* Ca₅O₄(OH)₂ (Fdd2, orthorhombic): ML-r2SCAN+rVV10 ΔE(VB1–VB2) 0.001 eV
* Na₃AmF₈ (I4/mmm, tetragonal): ML-r2SCAN shifted to the HSE06 gap estimated onset energy in excess of the band gap Eg 0.181 eV
* RuO(OH) (Pnma, orthorhombic): ML-r2SCAN+U and HSE06 birefringence magnitude 0.298
* La3SrCrO (P21/m): ML-r2SCAN+rVV10 elastic stiffness constant C12 20 GPa